All results below come from a machine-learned surrogate that estimates what the named method would give; none is a calculation or measurement. Some random noise has been added.

Entry for a monovacancy with two C and one Sn substituted in its first shell in Ge (Fd-3m): ML-predicted HSE06 total binding energy (energy released on assembling the neutral cluster from isolated neutral defects) = about 0.78 eV.
For the Hf_i defect attached to a complex of one vacancy and four C on adjoining lattice sites in Si (remark: all defects neutral), the interstitial-to-cluster binding energy at the ML-predicted HSE06 level of theory is 5.8 eV.
Method: ML-predicted HSE06; property: pair binding energy (energy of the isolated neutral defects minus that of the neutral pair); structure: the nearest-neighbour pair of As substituting for Si and one Au atom in place of a host Ge atom in SiGe (F-43m); value: 1.32 eV.
What does ML-predicted r2SCAN give for the segregation energy (energy change on moving the dopant from inside the semiconductor to its most stable interface site) of an interface between Lu5Si3 and Si(001) containing Te substituting for Si (remark: an idealized interface)? -2.0 eV.
The ML-predicted r2SCAN+rVV10 data give the interfacial work of separation for the Au(111)/MoB(112) (α-MoB structure) boundary decorated with 4.3e14 S atoms per square centimetre (remark: this method has passed no lab check, and failed one on pairs that react) as 0.7 J/m2.
Checked the ML-predicted r2SCAN+rVV10 work of separation (relaxed, with the impurity staying on whichever surface gives the lower energy) for the Rh(001)/zircon-type ZrSiO4(101) interface after the addition of a sheet density of 9.3e14 Cl atoms per cm² (remark: this method failed a lab check: a work of adhesion's change between two substrates) and got 0.7 J/m2.
The ML-predicted HSE06 number for the neutral binding energy (referenced to the two isolated neutral defects, positive if pairing is favoured) of substitutional Pt on the Si site and interstitial O side by side in SiGe is 0.4 eV.
Property: overall cluster binding energy (all species neutral, positive when more stable than the fully separated parts); system: a cluster of three Al and one Si substituted next to a vacancy in Ge; ML-predicted HSE06 value: 1.48 eV.
Estimated segregation energy (best interface site versus semiconductor bulk, negative values favour pile-up) for a single Nb interstitial at the boundary between Ge(001) and a film of NiGe (remark: an idealized interface) (ML-predicted r2SCAN): about -3.0 eV.
